Rough figures, taken from calculations and perturbed at random.

Using approximate r2SCAN, we find that the segregation energy at the most favorable site for O solute in Ag at 850 K is about -1.37 eV.
Checked the approximate r2SCAN segregation energy at the most favorable site for Co solute in Cu at 550 K and got about 0.0 eV.
Within approximate r2SCAN, the segregation energy at the most favorable site for Mg in Ti at 900 K comes to about -0.1 eV.
For O solute in Pt at 700 K, the segregation energy at the most favorable site expected from approximate r2SCAN is -1.00 eV.
Approximate r2SCAN segregation energy at the most favorable site for Cd solute in Co at 700 K: -1.52 eV.
Method: approximate r2SCAN; property: segregation energy at the most favorable site; structure: Pt in Cu at 500 K; value: -0.2 eV.
As for C solute in Pd at 900 K, the segregation energy at the most favorable site with approximate r2SCAN comes out at -0.4 eV.
Q: What is the approximate r2SCAN segregation energy at the most favorable site for Sc solute in Ir at 750 K? A: about -1.0 eV.
As for B solute in Ni at 500 K, the segregation energy at the most favorable site with approximate r2SCAN comes out at about -1.67 eV.
For Rh solute in Ti at 800 K, approximate r2SCAN gives the segregation energy at the most favorable site as about -0.85 eV.
The table lists the approximate r2SCAN segregation energy at the most favorable site for Y solute in W at 800 K as -2.24 eV.
Evaluating the segregation energy at the most favorable site for La in Pt at 900 K with approximate r2SCAN gives -2.9 eV.
For reference, the approximate r2SCAN segregation energy at the most favorable site for Pt solute in W at 800 K is -2.55 eV.
The entry for Sb in Ta at 750 K records the approximate r2SCAN segregation energy at the most favorable site as about -0.39 eV.
Applied to Si solute in Al at 650 K, approximate r2SCAN gives the segregation energy at the most favorable site as about -0.5 eV.
Within the approximate r2SCAN approximation, the segregation energy at the most favorable site for As solute in Cu at 800 K takes the value about -0.6 eV.
The short answer is that the approximate r2SCAN segregation energy at the most favorable site for Re solute in Cu at 650 K is about -0.49 eV.
